Estimated by a model fitted to DFT

## Tl(0001) on Al2SiO5(001) (andalusite structure)
ML-estimated r2SCAN+rVV10 results
remark: this method failed a lab check: a work of adhesion's change between two substrates
work of separation: 0.51 J m⁻²

## CuAl2 (211) deposited on Zr5Si3 (10-11)
ML-estimated r2SCAN+rVV10 results
work of separation: 3.32 J m⁻²

## NbB (111) deposited on Ir3Si4 (100)
ML-estimated r2SCAN+rVV10 results
work of separation: 4.27 J m⁻²

## TmAu (100) deposited on Ca3VN3 (100)
ML-estimated r2SCAN+rVV10 results
remark: this method failed a lab check: work of separation
work of separation: 1.56 J m⁻²